Ba0.5Pb0.5TiO3–Y0.5Bi0.5Al0.25Sc0.75O3 heterointerface, strained to LaAl0.5Sc0.5O3 (001) | an ML model of a dielectric-dependent hybrid with spin–orbit coupling (remark: this method failed a lab check) | valence band lineup (Ba0.5Pb0.5TiO3 measured from Y0.5Bi0.5Al0.25Sc0.75O3): -0.1 eV
PbTiO3–Ba0.5Sr0.5ZrO3 heterointerface, strained to LaGaO3 (001) | an ML model of a dielectric-dependent hybrid with spin–orbit coupling (remark: this method failed a lab check) | valence band lineup (PbTiO3 measured from Ba0.5Sr0.5ZrO3): 1.5 eV
β-(Al0.75In0.25)2O3–β-(Al0.25Ga0.75)2O3 heterointerface, strained to β-Al0.5Ga1.5O3 (001) | an ML model of a dielectric-dependent hybrid with spin–orbit coupling (remark: this method failed a lab check) | valence band lineup (β-Al1.5In0.5O3 measured from β-Al0.5Ga1.5O3): -0.2 eV
β-Al1.25In0.25Ga0.5O3/β-Al0.25Ga1.75O3 on β-Al1.5Sc0.5O3(001) | an ML model of a dielectric-dependent hybrid with spin–orbit coupling (remark: this method failed a lab check) | valence band lineup (β-Al1.25In0.25Ga0.5O3 measured from β-Al0.25Ga1.75O3): -0.1 eV
AgNbO3–Ca0.5Pb0.5HfO3 heterointerface, strained to BaHf0.5Sn0.5O3 (001) | an ML model of a dielectric-dependent hybrid with spin–orbit coupling (remark: this method failed a lab check) | valence band lineup (AgNbO3 measured from Ca0.5Pb0.5HfO3): -0.1 eV
PbTiO3–BiGa0.5Y0.5O3 heterointerface, strained to LaAl0.75Sc0.25O3 (001) | an ML model of a dielectric-dependent hybrid with spin–orbit coupling (remark: this method failed a lab check) | valence band lineup (PbTiO3 measured from BiGa0.5Y0.5O3): 0.3 eV
LaAl0.75Sc0.25O3–Ba0.5Pb0.5TiO3 heterointerface, strained to SrHf0.5Ge0.5O3 (001) | an ML model of a dielectric-dependent hybrid with spin–orbit coupling (remark: this method failed a lab check) | valence band lineup (LaAl0.75Sc0.25O3 measured from Ba0.5Pb0.5TiO3): -0.9 eV
La0.5Bi0.5Al0.75In0.25O3–KTaO3 heterointerface, strained to AgNbO3 (001) | an ML model of a dielectric-dependent hybrid with spin–orbit coupling (remark: this method failed a lab check) | valence band lineup (La0.5Bi0.5Al0.75In0.25O3 measured from KTaO3): 0.6 eV
K0.5Na0.5TaO3/Ba0.5Pb0.5HfO3 on SrZrO3(001) | an ML model of a dielectric-dependent hybrid with spin–orbit coupling (remark: this method failed a lab check) | valence band lineup (K0.5Na0.5TaO3 measured from Ba0.5Pb0.5HfO3): -0.4 eV
BaZr0.5Ti0.5O3–Ba0.5Ca0.5Hf0.5Ti0.5O3 heterointerface, strained to La0.5Y0.5ScO3 (001) | an ML model of a dielectric-dependent hybrid with spin–orbit coupling (remark: this method failed a lab check) | valence band lineup (BaZr0.5Ti0.5O3 measured from Ba0.5Ca0.5Hf0.5Ti0.5O3): 0.1 eV
β-(Al0.375Ga0.625)2O3–β-(Al0.75Ga0.25)2O3 heterointerface, strained to β-Ga2O3 (010) | an ML model of a dielectric-dependent hybrid with spin–orbit coupling (remark: this method failed a lab check) | valence band lineup (β-Al0.75Ga1.25O3 measured from β-Al1.5Ga0.5O3): 0.2 eV
Sr0.5Pb0.5ZrO3/BaTiO3 on PbSnO3(001) | an ML model of a dielectric-dependent hybrid with spin–orbit coupling (remark: this method failed a lab check) | valence band lineup (Sr0.5Pb0.5ZrO3 measured from BaTiO3): 0.5 eV
Ba0.5Sr0.5HfO3/AgTaO3 on BaTiO3(001) | an ML model of a dielectric-dependent hybrid with spin–orbit coupling (remark: this method failed a lab check) | valence band lineup (Ba0.5Sr0.5HfO3 measured from AgTaO3): -0.9 eV
β-In0.25Ga1.75O3/β-Al1.25In0.25Ga0.5O3 on β-Ga2O3(010) | an ML model of a dielectric-dependent hybrid with spin–orbit coupling (remark: this method failed a lab check) | valence band lineup (β-In0.25Ga1.75O3 measured from β-Al1.25In0.25Ga0.5O3): 0.1 eV
SrZr0.25Ti0.75O3–PbTiO3 heterointerface, strained to SrTiO3 (001) | an ML model of a dielectric-dependent hybrid with spin–orbit coupling (remark: this method failed a lab check) | valence band lineup (SrZr0.25Ti0.75O3 measured from PbTiO3): -1.2 eV
Sr0.5Pb0.5SnO3/SrHf0.75Ti0.25O3 on SrSnO3(001) | an ML model of a dielectric-dependent hybrid with spin–orbit coupling (remark: this method failed a lab check) | valence band lineup (Sr0.5Pb0.5SnO3 measured from SrHf0.75Ti0.25O3): 0.8 eV
BiAl0.5Sc0.5O3–SrSn0.75Ti0.25O3 heterointerface, strained to BiAl0.5Sc0.5O3 (001) | an ML model of a dielectric-dependent hybrid with spin–orbit coupling (remark: this method failed a lab check) | valence band lineup (BiAl0.5Sc0.5O3 measured from SrSn0.75Ti0.25O3): 1.4 eV
β-Al1.25In0.25Ga0.5O3–β-(Al0.75Ga0.25)2O3 heterointerface, strained to β-Al0.25In0.25Ga1.5O3 (001) | an ML model of a dielectric-dependent hybrid with spin–orbit coupling (remark: this method failed a lab check) | valence band lineup (β-Al1.25In0.25Ga0.5O3 measured from β-Al1.5Ga0.5O3): 0.1 eV
LaYO3–LaScO3 heterointerface, strained to LaAl0.75Ga0.25O3 (001) | an ML model of a dielectric-dependent hybrid with spin–orbit coupling (remark: this method failed a lab check) | valence band lineup (LaYO3 measured from LaScO3): 0.0 eV
LaSc0.5In0.5O3/NaTa0.5Sb0.5O3 on KTaO3(001) | an ML model of a dielectric-dependent hybrid with spin–orbit coupling (remark: this method failed a lab check) | valence band lineup (LaSc0.5In0.5O3 measured from NaTa0.5Sb0.5O3): 0.4 eV
LaAl0.25Y0.75O3–BaSnO3 heterointerface, strained to Ba0.5Ca0.5Hf0.75Ge0.25O3 (001) | an ML model of a dielectric-dependent hybrid with spin–orbit coupling (remark: this method failed a lab check) | valence band lineup (LaAl0.25Y0.75O3 measured from BaSnO3): 0.7 eV
BiAlO3/BiAl0.25Sc0.75O3 on KTaO3(001) | an ML model of a dielectric-dependent hybrid with spin–orbit coupling (remark: this method failed a lab check) | valence band lineup (BiAlO3 measured from BiAl0.25Sc0.75O3): -0.3 eV
β-(Al0.375Ga0.625)2O3–β-(Al0.625Ga0.375)2O3 heterointerface, strained to β-AlGaO3 (010) | an ML model of a dielectric-dependent hybrid with spin–orbit coupling (remark: this method failed a lab check) | valence band lineup (β-Al0.75Ga1.25O3 measured from β-Al1.25Ga0.75O3): 0.1 eV
SrHf0.5Ti0.5O3–K0.5Na0.5NbO3 heterointerface, strained to SrTiO3 (001) | an ML model of a dielectric-dependent hybrid with spin–orbit coupling (remark: this method failed a lab check) | valence band lineup (SrHf0.5Ti0.5O3 measured from K0.5Na0.5NbO3): -0.2 eV
β-Al0.75In0.5Ga0.75O3–β-AlGaO3 heterointerface, strained to β-Ga2O3 (010) | an ML model of a dielectric-dependent hybrid with spin–orbit coupling (remark: this method failed a lab check) | valence band lineup (β-Al0.75In0.5Ga0.75O3 measured from β-AlGaO3): 0.1 eV
β-Al1.25In0.25Ga0.5O3/β-Al0.25Ga1.75O3 on β-Al0.25Ga1.75O3(−201) | an ML model of a dielectric-dependent hybrid with spin–orbit coupling (remark: this method failed a lab check) | valence band lineup (β-Al1.25In0.25Ga0.5O3 measured from β-Al0.25Ga1.75O3): -0.1 eV
β-(In0.25Ga0.75)2O3–β-(Al0.75In0.25)2O3 heterointerface, strained to β-Ga2O3 (−201) | an ML model of a dielectric-dependent hybrid with spin–orbit coupling (remark: this method failed a lab check) | valence band lineup (β-In0.5Ga1.5O3 measured from β-Al1.5In0.5O3): 0.4 eV
β-Al0.25In0.25Ga1.5O3–β-AlIn0.25Ga0.75O3 heterointerface, strained to β-Al1.25In0.25Ga0.5O3 (001) | an ML model of a dielectric-dependent hybrid with spin–orbit coupling (remark: this method failed a lab check) | valence band lineup (β-Al0.25In0.25Ga1.5O3 measured from β-AlIn0.25Ga0.75O3): 0.2 eV
β-Al0.75In0.25GaO3–β-(Al0.75In0.25)2O3 heterointerface, strained to β-AlGaO3 (−201) | an ML model of a dielectric-dependent hybrid with spin–orbit coupling (remark: this method failed a lab check) | valence band lineup (β-Al0.75In0.25GaO3 measured from β-Al1.5In0.5O3): 0.1 eV
LaGaO3–NaTa0.5Sb0.5O3 heterointerface, strained to SrTiO3 (001) | an ML model of a dielectric-dependent hybrid with spin–orbit coupling (remark: this method failed a lab check) | valence band lineup (LaGaO3 measured from NaTa0.5Sb0.5O3): 0.5 eV
SrSnO3–YAl0.5Sc0.5O3 heterointerface, strained to SrHf0.5Ti0.5O3 (001) | an ML model of a dielectric-dependent hybrid with spin–orbit coupling (remark: this method failed a lab check) | valence band lineup (SrSnO3 measured from YAl0.5Sc0.5O3): -0.7 eV
β-(Al0.125Ga0.875)2O3–β-(In0.25Ga0.75)2O3 heterointerface, strained to β-Al0.5In0.5GaO3 (010) | an ML model of a dielectric-dependent hybrid with spin–orbit coupling (remark: this method failed a lab check) | valence band lineup (β-Al0.25Ga1.75O3 measured from β-In0.5Ga1.5O3): 0.0 eV